Estimates for ideal, clean interfaces

Formula	Functional	Remark	W_sep [J/m^2]
bcc Nb (110) deposited on β′-TaRu (101)	estimated r2SCAN+rVV10	-	4.63
monazite NdPO4 (010) deposited on tetragonal AgAuF4 (110)	estimated r2SCAN+rVV10	-	0.67
cubic ZrMo2 (111) deposited on cubic Laves phase YPt2 (111)	estimated r2SCAN+rVV10	-	4.98
trigonal La2O3 (0001) deposited on rhombohedral TlBiTe2 (0001)	estimated r2SCAN+rVV10	-	0.22
trigonal NiTe2 (0001) deposited on delafossite PtCoO2 (11-20)	estimated r2SCAN+rVV10	-	1.42
cubic PtSn2 (111) deposited on tetragonal K2PtCl4 (100)	estimated r2SCAN+rVV10	this method failed a lab check: work of separation	0.27
cubic Cu3Au (111) deposited on MAX-phase Ti2GaN (10-11)	estimated r2SCAN+rVV10	-	2.54
orthorhombic HfSi (001) deposited on tetragonal BaWO4 (101)	estimated r2SCAN+rVV10	this method failed a lab check: work of separation	1.01
Pm-3m VRh3(100) on Fd-3m MgIn2S4(100)	estimated r2SCAN+rVV10	this method failed a lab check: work of separation	2.42
α-Mg3Sb2 (10-11) deposited on PbFCl-type BaHCl (101)	estimated r2SCAN+rVV10	-	0.68
P6/mmm TaB2(10-11) on Fm-3m Pt(110)	estimated r2SCAN+rVV10	-	4.17
bcc V (100) deposited on cubic Ir (100)	estimated r2SCAN+rVV10	-	6.23
tetragonal Sr3Ti2O7 (001) deposited on rhombohedral AgScO2 (0001)	estimated r2SCAN+rVV10	-	1.11
hexagonal Zr (0001) deposited on tetragonal Ta3B2 (111)	estimated r2SCAN+rVV10	-	4.53
Cmcm CrB(111) on P4/nmm AgLaOS(001)	estimated r2SCAN+rVV10	this method failed a lab check: work of separation	1.71
I4/mmm CsAuCl3(112) on Pm-3m BaZrO3(110)	estimated r2SCAN+rVV10	-	0.68